Output of a DFT surrogate for known or invented materials:

We ran ML-r2SCAN+rVV10 on amorphous Ge10Si12Te57Se21 (remark: a learned potential made the glass) and found that its Young's modulus is 16.7 GPa.

We ran ML-r2SCAN+rVV10 on amorphous Mg53B47 oxynitride with 29% N (remark: a learned potential made the glass) and found that its Young's modulus is 101 GPa.

We ran ML-r2SCAN+rVV10 on a-Zn18Sn11P20Se51 (remark: a learned potential made the glass) and found that its Young's modulus is 27.5 GPa.

We ran ML-r2SCAN+rVV10 on a-Si67As33 (remark: a learned potential made the glass) and found that its Young's modulus is 74 GPa.